{"formula": "Fm-3m NiSi2(110) on Cmcm SnSe(010)", "xc": "ML-r²SCAN+rVV10 with HSE06 band edges", "remark": "this method failed a lab check", "electron barrier [eV]": 0.29}
{"formula": "fcc Cu(111) on top of cubic MgS(100), coincidence cell 2", "xc": "ML-r²SCAN+rVV10 with HSE06 band edges", "remark": "this method failed a lab check", "electron barrier [eV]": 1.21}
{"formula": "monoclinic Ni3Sn4(001) on top of cubic SrTiO3(110)", "xc": "ML-r²SCAN+rVV10 with HSE06 band edges", "remark": "this method failed a lab check", "electron barrier [eV]": 0.17}
{"formula": "face-centered cubic Ag(100) on top of monoclinic ScTaO4(010)", "xc": "ML-r²SCAN+rVV10 with HSE06 band edges", "remark": "this method failed a lab check", "electron barrier [eV]": 1.58}